Surrogate-model predictions

With estimated r2SCAN+rVV10, we obtain for the rock salt-type VN (001)–NiAl (110) interface (remark: this method has passed no lab check, and failed one on pairs that react) an interface separation energy of 1.6 J/m^2.

With estimated r2SCAN+rVV10, we obtain for Pm-3m FeCo(110) on P6/mmm TaB2(0001) a work of separation per unit area of 5.4 J/m^2.

With estimated r2SCAN+rVV10, we obtain for orthorhombic YGe (111) covered by orthorhombic Ni2Ge (100) a work of separation per unit area of 2.5 J/m^2.

Calculations on cubic Co2FeAl (110) covered by cubic PrHg (100) with estimated r2SCAN+rVV10 yield a work of separation per unit area of 3.1 J/m^2.